Q: What does ML-r2SCAN meta-GGA give for Pr₃GaO₆ [Cmc2₁] (temp. 300 K)?
A: The frequency below which phonons contribute 90% of κ_L is 128 cm^-1.

Q: What does ML-r2SCAN+rVV10 shifted to the HSE06 gap give for BaAgSBr [P4/nmm]?
A: The birefringence Δn at long wavelengths is 0.045.

Task: estimate the ML-r2SCAN with spin–orbit coupling result for Li2GdO2F [Pmmn].
Answer: valence-band spin-splitting strength α_v 0.0000 eV Å

Task: estimate the ML-r2SCAN meta-GGA result for Ca₂Pd₃Ga₂ [C2/m].
Answer: absorptive part of the interband relative permittivity at 1.5 eV 14.9

Task: estimate the ML-r2SCAN shifted to the HSE06 gap result for LiMnCrS₃ [R3c].
Answer: optical constant n at 589 nm 3.18

Q: What does ML-r2SCAN meta-GGA give for TiCoNiZn [Pmmm]?
A: The absorptive part of the interband relative permittivity at 2 eV is 25.9.

Q: What does ML-r2SCAN meta-GGA give for Ca3Fe2Ga [Cmmm]?
A: The −Re(ε)/Im(ε) at a wavelength of 633 nm is 0.42.

Task: estimate the ML-r2SCAN meta-GGA result for La2CoGa4 [Amm2].
Answer: elastic constant C66 52.7 GPa